film of Nb2Se3(10-1) on SrCN2(01-12) by ML-r2SCAN+rVV10 with HSE06 band edges (remark: this method failed a lab check) -> Schottky barrier height for electrons 3.05 eV
Cd2BeSe3 (space group No. 9) by ML-r2SCAN+rVV10 -> isotopically pure average lattice thermal conductivity at room temperature (r2SCAN, BTE) 4.4 W m⁻¹ K⁻¹
Ca25Al27Ga18 (space group No. 166) by ML-DFT-r2SCAN -> B0 53 GPa
Sb(0001) deposited on TiN(110) by ML-r2SCAN+rVV10 (remark: this method failed a lab check) -> separation work 1.30 J m⁻²
CaGa2AlON3 (space group No. 2) by ML-DFT-HSE06 -> estimated band gap Eg 3.78 eV
CsAsCl4 (space group Pbcm) by ML-r2SCAN+rVV10 (remark: without LO-TO splitting) -> ω_max(Γ) 360 cm-1
K2LiSbS4 (space group No. 121) by ML-DFT-r2SCAN -> ε_elec from r2SCAN 3.97
Mg15Al (space group No. 187), (10-10) facet by ML-DFT-r2SCAN -> workfunction 3.73 eV
SrZrO3–KTaO3 heterointerface, strained to LaScO3 (001) by an ML model of a dielectric-dependent hybrid+SOC (remark: this method failed a lab check) -> conduction band step from SrZrO3 to KTaO3 -1.85 eV
YNb2ZrN (space group No. 131) by ML-DFT-r2SCAN -> plasma frequency 4.32 eV
Li4Mo5O17 (space group P-1) by ML-DFT-r2SCAN -> hole effective mass mh* 13.0 m0
a-Si–P–Se (41 at.% Si, 31 at.% P and 28 at.% Se) by ML-r2SCAN+rVV10 (remark: a learned potential made the glass) -> volumetric mass density 3.04 g cm⁻³